Calculated results with some random noise added

zinc-blende BN, interstitial Mg (Mg<sub>i</sub>) diffusion, q=+2; approximate r²SCAN; migration barrier for 3D diffusion: 1.04 eV